Estimates for ideal, clean interfaces

Crystal  Functional  Remark  Result
In(101)/NbGa₃(112)  ML-estimated r²SCAN+rVV10  -  work of separation (WoS) 1.55 J/m²
AlInAs₂(112) [zincblende (110)]/Ba₂CaWO₆(112)  ML-estimated r²SCAN+rVV10  -  work of separation (WoS) 1.26 J/m²
film of La(001) on MoSi-terminated Mo₃Si(001) (A15 type)  ML-estimated r²SCAN+rVV10  this method has passed no lab check, and failed one on pairs that react  interfacial cleavage energy 2.93 J/m²
R-3m KErS2(0001) on P63/mmc ScAl3C3(0001)  ML-estimated r²SCAN+rVV10  -  work of separation (WoS) 0.45 J/m²
ScS(100)/Mg(0001)  ML-estimated r²SCAN+rVV10  -  work of separation (WoS) 0.85 J/m²
P21/c As2S3(010) on R-3 CaSnO3(10-14)  ML-estimated r²SCAN+rVV10  -  work of separation (WoS) 0.52 J/m²
Ti₃SiC₂(0001)/Mo(100)  ML-estimated r²SCAN+rVV10  -  work of separation (WoS) 5.53 J/m²
Pnma HfSi(210) on Pbca HfO2(010)  ML-estimated r²SCAN+rVV10  this method failed a lab check: work of separation  work of separation (WoS) 1.78 J/m²
PtSe₂(0001)/TaAs₂(201̄)  ML-estimated r²SCAN+rVV10  -  work of separation (WoS) 0.61 J/m²
P63/mmc Hf(0001) on Pnma BaCO3(001)  ML-estimated r²SCAN+rVV10  this method failed a lab check: work of separation  work of separation (WoS) 1.01 J/m²
film of CuZn(110) on SrMoO₄(001) (scheelite type)  ML-estimated r²SCAN+rVV10  this method failed a lab check: a work of adhesion's change between two substrates  interfacial cleavage energy 0.47 J/m²
Pmmn Cu3Ge(001) on P21212 Pd7Se4(110)  ML-estimated r²SCAN+rVV10  -  work of separation (WoS) 2.28 J/m²